compound, symmetry, functional, remark, result
Fr2NaAlAs2, "Ibam, #72", an ML model of an optimally tuned hybrid with spin-orbit coupling, -, estimated bandgap 1.87 eV
largely disordered ReMg on amorphous HfO2, -, ML-r2SCAN, a learned potential made the glass; this method failed a lab check, effective work function 3.49 eV
MgIn2HfN4, "Pmn21, #31", ML-r2SCAN, -, electronic contribution to the dielectric constant 5.80
Al0.6875Ga0.3125Sb/In0.5625Al0.4375As on In0.875Ga0.125As(001), -, ML-HSE06 + spin-orbit coupling, this method failed a lab check, CBO (second layer − the first layer) -0.76 eV